Estimates, from a fitted model

Columns: ML-estimated enthalpy of formation from the elements [eV/atom]; ML-estimated bulk modulus [GPa]; ML-estimated volume per atom [Å³]
Sm0.25La0.75CoO2.982, -2.59 160 11.20
Ag1 In1, -0.07 68 20.2
F26 K3 P3 Ti2, -3.09 14 14.85
I3 N1, 0.35 8 36.8
S2 W3, -0.37 150 16.56
H8 O8 Zr1, -1.31 34 8.64
Br9 Ca3 P1, -1.72 18 31.8
Cs1 F5 S1, -2.13 9 18.95
YTiBrN2, -1.85 70 16.77
In2 Ir1, -0.27 120 20.0
orthorhombic Cs1 Nb1 Se3 [No. 38], -1.12 21 30.6
Sr0.85Ca0.15O, -3.11 100 16.46
hexagonal B6 Sn5 [No. 194], 0.06 110 15.14
C1 Te1, 0.67 26 22.6
Dy5Sb3, -1.11 69 27.2
Au1 P1, -0.08 62 20.2
Cd2 Eu3 I13, -1.20 15 40.3
K2Cd5Sn3, -0.19 31 28.6
Cl2 Te1, -0.51 15 29.7
ErRb3H6 [P21/c], -0.39 17 20.4
CsBrF4, -1.71 13 20.7
Co1 Sn6 Ti6, -0.44 110 19.09
Br6 Rb2 Re1, -1.23 15 32.5
O7 S2 Tb2, -2.68 90 13.08
N6 Ni1 Sb3, 0.34 69 14.67
Cl6 K2 Lu1 Na1, -2.42 21 28.0
tetragonal Sn3 Zr1 [No. 139], -0.43 80 23.2
ScIO, -2.81 40 22.6
Ce5Ir3, -0.72 70 24.8
Br6 Cs2 Ge1 Pb1, -1.33 18 37.6
B6 Ba4 Cu2 O15, -2.70 59 13.47
Cs2 Fe3 H2 In6 S14, -0.79 33 24.4